Surrogate-model predictions

| Formula | Space group | System | Functional | Remark | Result |
|---|---|---|---|---|---|
| m-HfO<sub>2</sub> | - | zirconium-selenium pair (ZrHf–SeO) | ML-estimated HSE | - | E<sub>b</sub> (Se<sub>O</sub><sup>4+</sup> + Zr<sub>Hf</sub><sup>0</sup> ⇌ (Se<sub>O</sub>–Zr<sub>Hf</sub>)<sup>4+</sup>, positive = bound) 0.05 eV |
| rocksalt MgO | - | chlorine-sulfur pair (Cl<sub>i</sub>–S<sub>O</sub>) | ML-estimated HSE | shallow levels aren't counted | charge-state transition level (2+/+) referenced to the VBM 0.46 eV |
| monoclinic ZrO2 | P21/c | Ca on Zr's site next to I on O's site | ML-HSE | - | E<sub>b</sub> (Ca<sub>Zr</sub><sup>0</sup> + I<sub>O</sub><sup>3+</sup> ⇌ (Ca<sub>Zr</sub>–I<sub>O</sub>)<sup>3+</sup>, positive = bound) 1.46 eV |
| 4H-SiC | - | niobium-fluorine pair (NbSi–FC) | ML-predicted HSE | - | E<sub>b</sub> (F<sub>C</sub><sup>+</sup> + Nb<sub>Si</sub><sup>0</sup> ⇌ (F<sub>C</sub>–Nb<sub>Si</sub>)<sup>+</sup>, positive = bound) 1.29 eV |
| zincblende BAs | - | interstitial hydrogen diffusion, q = -1 | ML-estimated r²SCAN | - | migration barrier 0.97 eV |
| orthorhombic Si<sub>2</sub>N<sub>2</sub>O | Cmc2<sub>1</sub> | sodium-oxygen pair (Na<sub>i</sub>–O<sub>Si</sub>) | estimated HSE | - | E<sub>b</sub> (neutral pair from neutral constituents, positive = bound) 4.26 eV |
| wurtzite GaN | - | migration of the Fe<sub>Ga</sub>–V<sub>Ga</sub> pair, q = -2 | ML-estimated HSE | - | migration barrier 2.25 eV |
| diamond cubic Si | Fd-3m | Te on Si's site next to interstitial Co | ML-predicted HSE | shallow levels aren't counted | charge-state transition level (2+/+) referenced to the VBM 0.33 eV |